Task: estimate the ML-r2SCAN+rVV10 result for CaTlCsBr4 (space group C2/c, monoclinic).
Answer: m_h 2.62 m_0

Task: estimate the ML-r2SCAN result for Cs2GeS3 (space group C2/m).
Answer: predicted electronic band gap 2.77 eV

Task: estimate the ML-r2SCAN+rVV10 with HSE06 band edges result for HfSiO4(101) on top of SnO2(100).
Answer: valence band discontinuity ΔE_v (positive if higher in HfSiO4) 0.86 eV

Task: estimate the ML-r2SCAN result for amorphous tungsten-zinc-nickel (59 at.% W, 32 at.% Zn and 9 at.% Ni) (remark: a learned potential made the glass; the modulus is about 15% above a fully relaxed glass's).
Answer: E-modulus 170 GPa